- ordered Cs0.2K0.3Na0.5SbSeS (space group #9): ML-HSE06 hybrid DFT estimated bandgap 2.04 eV
- SrAu2Ga (space group #62): ML-r2SCAN meta-GGA modulus of elasticity in shear 23.3 GPa
- In36AsN35 (space group P3m1): ML-r2SCANh estimated bandgap 0.50 eV
- YSb (space group #62), (100) face: ML-r2SCAN meta-GGA WF 3.95 eV
- Co16OsGa15 (space group #225), (311) face: ML-r2SCAN meta-GGA specific surface energy 1.91 J m⁻²
- Ir(111) on N-ended Ta2N(−12−11) (ε-Fe2N structure): ML-r2SCAN+rVV10 (remark: this method failed a lab check) work of interfacial separation per unit area 4.28 J m⁻²
- Mg7Cd4Sb15 (space group #15): ML-r2SCAN+rVV10, quasi-harmonic to first order r2SCAN-calculated average linear thermal expansivity at room temperature 8.7 ppm/°C
- amorphous Al0.7Y0.3O1.5: ML-r2SCAN meta-GGA (remark: a learned potential made the glass) estimated bandgap with tail states 4.23 eV
- YGe (space group C2/m), (10-1) surface: ML-r2SCAN meta-GGA WF 3.12 eV
- amorphous Zr0.7Ca0.3OxNy (N/(N+O) = 0.52): ML-r2SCAN meta-GGA (remark: a learned potential made the glass) static relative permittivity ε_r 23.8
- amorphous Sb17S69Se14: ML-r2SCAN+rVV10 (remark: a learned potential made the glass) Young's modulus 13.7 GPa
- In2GaB14Sb17 (space group #8): ML-r2SCAN+rVV10 bulk elastic modulus 82 GPa
- Ba2Ca3MnSeS3 (space group #25): ML-HSE06 hybrid DFT ε_inf 5.68
- amorphous Si0.46B0.33Ba0.21O1.625: ML-r2SCAN with HSE06's shift (remark: a learned potential made the glass; this method failed a lab check) estimated optical gap E_opt from Tauc extrapolation 6.61 eV
- 1L-MoSSe (Se side down)/Al(110): ML-r2SCAN+rVV10 unrelaxed work of adhesion 0.60 J m⁻²
- Sr4Be2GeSi3O14 (space group Cm): ML-r2SCAN meta-GGA ε_inf 2.84